Surrogate-model predictions

formula & symmetry & case & method & remark & result \\
\hline
rutile SnO2 & P42/mnm & As on Sn's site next to F on O's site & ML-HSE06 & shallow levels aren't counted & (+2/0) charge transition level above the VBM 2.16 eV \\
HfZrO$_{4}$ & Pc, monoclinic & beryllium-on-zirconium substitution adjacent to a gallium-on-hafnium substitution, alloy with ordered site occupancy & surrogate HSE06 & shallow levels aren't counted & (-1/-3) charge transition level above the VBM 1.71 eV \\
tetragonal SrTiO3 & I4/mcm & interstitial C next to interstitial N & ML-estimated HSE06 & shallow levels aren't counted & (+3/+1) charge transition level above the VBM 2.04 eV \\
c-Si & - & native silicon interstitial adjacent to an interstitial vanadium atom & surrogate HSE06 & shallow levels aren't counted & (+1/0) charge transition level above the VBM 0.78 eV \\
wurtzite ZnO & P6$_{3}$mc, hexagonal & zirconium-on-zinc substitution adjacent to an interstitial manganese atom & ML-HSE06 & shallow levels aren't counted & (+4/+3) charge transition level above the VBM 0.9 eV \\
monoclinic HfO2 & P21/c & Al on Hf's site next to Te on O's site & ML-predicted HSE06 & shallow levels aren't counted & (+3/+1) charge transition level above the VBM 1.86 eV \\
2H-WSe$_{2}$ & - & interstitial carbon atom adjacent to an interstitial hydrogen atom & ML-HSE06 & shallow levels aren't counted & (+3/+1) charge transition level above the VBM 0.01 eV \\
alpha-Al2O3 & R-3c & Zr on Al's site next to interstitial Na & ML-HSE06 & shallow levels aren't counted & (+2/+1) charge transition level above the VBM 5.56 eV \\
Si2N2O & Cmc21 & Ga on Si's site next to S on O's site & surrogate HSE06 & shallow levels aren't counted & (+3/+1) charge transition level above the VBM 0.58 eV \\
hexagonal La$_{2}$O$_{3}$ & P$\bar{3}$m1, trigonal & tantalum-on-lanthanum substitution adjacent to a missing oxygen atom & estimated HSE06 & shallow levels aren't counted & (+2/0) charge transition level above the VBM 4.39 eV \\
2H-AlN & - & phosphorus-on-nitrogen substitution adjacent to an antimony-on-aluminum substitution & estimated HSE06 & shallow levels aren't counted & (+2/+1) charge transition level above the VBM 3.5 eV \\
cubic ZnSe & - & calcium-on-zinc substitution adjacent to a missing selenium atom & ML-predicted HSE06 & shallow levels aren't counted & (+2/0) charge transition level above the VBM 1.32 eV \\
beta-Si3N4 & P63/m & Al on Si's site next to Be on Si's site & ML-HSE06 & shallow levels aren't counted & (0/-1) charge transition level above the VBM 0.58 eV \\
zinc-blende ZnS & - & iodine-on-sulfur substitution adjacent to an iodine-on-sulfur substitution & ML-HSE06 & shallow levels aren't counted & (+2/0) charge transition level above the VBM 2.81 eV \\
4H-SiC & - & native carbon interstitial adjacent to an interstitial cobalt atom & surrogate HSE06 & shallow levels aren't counted & (+2/+1) charge transition level above the VBM 0.67 eV \\
alpha-quartz GeO$_{2}$ & P3$_{1}$21, trigonal & tin-on-germanium substitution adjacent to a zirconium-on-germanium substitution & ML-predicted HSE06 & shallow levels aren't counted & (+1/0) charge transition level above the VBM 0.46 eV \\